Note: every value here is a machine-learned estimate of the named method's result; none was calculated or measured. Some random noise has been added.

The predicted binding energy for neutral defects (energy cost of separating the pair) for the C–S complex (C_i–S_Si) in zincblende Si0.5Ge0.5 (#216, ordered alloy), using estimated HSE, is about 1.65 eV.
For a Sb–Co defect pair (Sb_Ge–Coᵢ) in germanium, the binding energy of the complex for neutral pair from neutral constituents (isolated defects minus complex) expected from estimated HSE is 0.49 eV.
The binding energy (positive if they attract) (between neutral defects) that estimated HSE assigns to Na on Ge's site next to interstitial Mo in diamond-cubic Ge (Fd-3m) is 2.2 eV.
Our estimated HSE estimate of the binding energy E_b (neutral defects, > 0 is attractive) for Be on Ge's site next to interstitial Pd in diamond-cubic Ge (Fd-3m) is about 1.9 eV.
The value we adopt for the estimated HSE E_b (neutral pair from neutral constituents, > 0 is attractive) of an antimony-for-silicon substitution neighboring a chromium-for-germanium substitution in zinc-blende GeSi (ordered arrangement of the alloy atoms) is 1.5 eV.
In this work, the binding energy Eb (neutral pair from neutral constituents, energy cost of separating the pair) for interstitial Ag next to interstitial N in zinc-blende SiGe (F-43m, an ordered alloy) at the estimated HSE level is 1.3 eV.
Entry for Cd on Si's site next to Mg on Si's site in zinc-blende SiGe (F-43m, an ordered alloy): estimated HSE binding energy Eb (neutral pair from neutral constituents, positive = bound) = 0.8 eV.
Note on a nearest-neighbor Cr_Si–Zn_i pair in Si: binding energy (positive if they attract) (between neutral defects) with estimated HSE is about 3.2 eV.
